# Surrogate-model predictions (not calculations)

We ran ML-DFT-r2SCAN on Al3Ge2As3 (P-6) and found that its predicted bandgap energy is 0.95 eV.

When Cs4LiMg4 (I4/m) is calculated with ML-DFT-r2SCAN, the predicted bandgap energy is 0.00 eV.

We ran ML-r2SCAN+rVV10 on CsHf2ZrTiN5 (No. 160) and found that its predicted bandgap energy is 0.00 eV.

We ran ML-r2SCAN+U on perovskite manganese metastannate (No. 62) and found that its predicted bandgap energy is 1.53 eV.